# A fitted model's guesses for possibly hypothetical materials (not calculations)

Formula, Space group, System, Method, Result
La4MgIn3, "I4/mmm, no. 139", (001) surface, ML-r2SCAN+rVV10, work function 3.40 eV
"β-Mg2Si(110)/cubic GaAs(110), fit 2", -, -, ML-r2SCAN+rVV10 with HSE06 band edges, valence offset (film less substrate) 0.27 eV